Surrogate-model predictions

hcp Er (0001) deposited on bcc Na (110); ML-r²SCAN+rVV10; work of separation: 1.05 J/m^2
hexagonal TiB2 (0001) deposited on hexagonal Ru2B3 (10-11); ML-r²SCAN+rVV10; work of separation: 6.3 J/m^2
La (111) bonded to TiSi-terminated Ti5Si3 (0001); ML-r²SCAN+rVV10 (remark: this method has passed no lab check, and failed one on pairs that react); work of separation: 2.59 J/m^2
hexagonal CdSe (10-10) deposited on hexagonal BeO (10-10); ML-r²SCAN+rVV10; work of separation: 0.42 J/m^2
hexagonal Zr (0001) deposited on cubic TbHg (100); ML-r²SCAN+rVV10; work of separation: 2.92 J/m^2
Ni (111) bonded to graphite-type C (0001); ML-r²SCAN+rVV10 (remark: this method failed its lab check); work of separation: 0.42 J/m^2
A15 Nb3Te (100) deposited on cubic InP (100); ML-r²SCAN+rVV10 (remark: this method failed a lab check: work of separation); work of separation: 2.97 J/m^2
I4/mmm TiH2(112) on Pm-3m MgPd(111); ML-r²SCAN+rVV10; work of separation: 2.27 J/m^2
C2/m Nb6C5(110) on R-3m RbHoS2(0001); ML-r²SCAN+rVV10 (remark: this method failed a lab check: work of separation); work of separation: 0.62 J/m^2
Rh (001) bonded to TiSi (210); ML-r²SCAN+rVV10 (remark: this method has passed no lab check, and failed one on pairs that react); work of separation: 4.99 J/m^2
Ga (010) bonded to β-gallia-type Al2O3 (100); ML-r²SCAN+rVV10 (remark: this method failed a lab check: a work of adhesion's change between two substrates); work of separation: 0.33 J/m^2
Pbcn W2C(010) on R-3c RhF3(01-12); ML-r²SCAN+rVV10 (remark: this method failed a lab check: work of separation); work of separation: 3.25 J/m^2